All results below come from a machine-learned surrogate that estimates what the named method would give; none is a calculation or measurement. Some random noise has been added.

Based on ML-HSE06, the neutral-pair binding energy (positive when the pair is more stable than its separate neutral parts) for a pair of adjacent defects in CdTe comprising the Ti_Cd substitutional defect and the Zn interstitial is estimated at 1.0 eV.
According to ML-HSE06, the neutral binding energy (referenced to the two isolated neutral defects, positive if pairing is favoured) for the first-neighbour pair formed by interstitial Al and Sn on the Si sublattice in 3C-SiC equals about 0.37 eV.
What does ML-HSE06 give for the binding energy (neutral pair relative to its separate neutral parts, positive if bound) of a single Hf adatom and one Sc atom adsorbed on the sheet side by side in monolayer MoS2? 1.0 eV.
Q: What is the ML-HSE06 pairing energy (isolated neutral defects minus neutral pair, positive if bound) for Ag at an interstitial site and the V_La defect side by side in hexagonal La2O3? A: 5.92 eV.
In the case of Br at a site normally held by Sb paired with the Ni interstitial at nearest-neighbour distance in zinc-blende GaSb (remark: all defects neutral), the pairwise binding energy from ML-HSE06 is about 0.4 eV.
For the S-on-C substitution directly beside As at a site normally held by C in 3C-SiC, ML-HSE06 gives the pair stabilization energy (energy saved by combining two neutral defects into a neutral complex) as 1.00 eV.
As for Au occupying one Ga site in the first coordination shell of an interstitial Mn atom in Ga2O3, the binding energy (separated minus paired, all defects neutral) with ML-HSE06 comes out at 4.7 eV.
ML-HSE06 pair dissociation energy (energy needed to split the neutral pair into isolated neutral defects) for a complex of one C atom in place of a host O atom and a single H interstitial at nearest-neighbour separation in TiO2 (I41/amd): 3.1 eV.
Here the binding energy for wurtzite AlN containing an interstitial vanadium atom and one Sb atom in place of a host N atom as nearest neighbours (remark: all defects neutral) is given by ML-HSE06 as about 1.9 eV.
ML-HSE06 | P at a site normally held by O in the first coordination shell of interstitial W in orthorhombic Si2N2O | defect-pair binding energy (all species neutral, positive for attraction) | 4.9 eV
Evaluating the pair binding energy (neutral charge states, negative if unbound) for monolayer MoTe2 containing Ba occupying one Te site and Sc at a site normally held by Te as nearest neighbours with ML-HSE06 gives about 0.2 eV.
We report the ML-HSE06 binding energy (energy released when two neutral defects form a neutral pair) for Si2N2O with the V_N defect sitting right next to F occupying one O site as 3.4 eV.
We report the ML-HSE06 defect-defect binding energy for Bi at a site normally held by S adjacent to one Fe atom in place of a host Mo atom in monolayer MoS2 (remark: all defects neutral) as about 1.35 eV.
We report the ML-HSE06 defect binding energy (pair and separate parts all uncharged, positive means bound) for HfO2 (P21/c) containing an extra Mo atom between lattice sites and a single Sc interstitial as nearest neighbours as 0.0 eV.
The value we adopt for the ML-HSE06 binding energy (drop in energy from two distant neutral defects to one neutral pair) of one Mn atom in an interstitial position and La on the Zn sublattice in adjacent positions in the wurtzite ZnO lattice is about 0.4 eV.
ML-HSE06 puts the pair binding energy (neutral charge states, negative if unbound) for the Cd-on-Cu substitution as a nearest neighbour of a vacancy on the Cu sublattice in cuprite Cu2O at 2.6 eV.
